crystal	space group	system	theory	remark	result
MgBeGe₂As₄	I4̄, #82	-	ML-r2SCANh	-	high-frequency dielectric constant 10
Rb₂Fe₃Se₄	Ibam, #72	300 K	ML-r2SCAN+rVV10	-	lattice contribution to thermal conductivity in the isotopically pure limit 1.3 W m-1 K-1
GaTiAsO₆	Pnc2, #30	(0 0 1) surface plane	ML-r2SCAN+rVV10	-	ionization energy 8.1 eV
In4Ga3Al3O12N2	P-6m2	-	ML-r²SCAN	without LO-TO splitting	top zone-centre optical mode 810 cm⁻¹
Sr₈La₇GaF₄₀	P6₃/mmc, #194	-	ML-r²SCAN	-	formation enthalpy -3.9 eV/atom
a-SiO₂/a-HfO₂ interface with Gd–Tl oxide interlayer (cation ratio 75:25)	-	-	ML-r²SCAN	a learned potential made the glass; this method failed a lab check; the HfO2 is largely crystalline	ΔV_T -0.64 V
Mo₃Te₂O₁₅	Cc, #9	-	ML-r²SCAN	-	shear modulus μ 59 GPa
ScCoZn₃	Pm3̄m, #221	-	ML-r²SCAN	-	compression modulus 104 GPa
interface of Ge with AlP₀.₆₂₅As₀.₃₇₅, pseudomorphic on GaAs(001)	-	-	ML-HSE06 with spin–orbit coupling	this method failed a lab check	conduction band offset (AlAs₀.₃₇₅P₀.₆₂₅ relative to Ge) -0.3 eV
Pb₇GaZr₈O₂₄	P1, #1	-	ML-r²SCAN	-	low-frequency dielectric constant 58
ThRh₂In	P6₃/mmc, #194	(101̄2) surface plane	ML-r²SCAN	-	work function Φ 3.7 eV
glassy zirconium aluminum yttrium strontium oxide (Zr₀.₄₄Al₀.₄₁Y₀.₀₉Sr₀.₀₆O₁.₆₉)	-	-	ML-r2SCAN+rVV10	a learned potential made the glass	formation energy -3.5 eV/atom
BaNi₂Pd₃	P6/mmm, #191	-	ML-r²SCAN	-	predicted band gap 0.0 eV
Ia-3 In2O3(100) on R3m CaTiO3(11-20)	-	-	ML-r2SCAN+rVV10 with HSE06 band edges	-	valence band offset (In₂O₃ relative to CaTiO₃) -0.2 eV
Zr₂Ga₃C₄	P6₃/mmc, #194	(101̄2) surface plane	ML-r²SCAN	-	work function Φ 4.0 eV
amorphous Si60Ge22P12B6 oxide	-	-	ML-r2SCAN+rVV10	a learned potential made the glass	formation energy -2.6 eV/atom